Machine-learning estimates, not calculations

ML-predicted r2SCAN+rVV10 run on Os(10-11) [P6_3/mmc]/YCu5(10-10) [P6/mmm] finished: W_sep = 4.25 J/m2
ML-predicted r2SCAN+rVV10 run on Mo3Si(111) [Pm-3n]/SrMg(111) [Pm-3m] finished: W_sep = 2.45 J/m2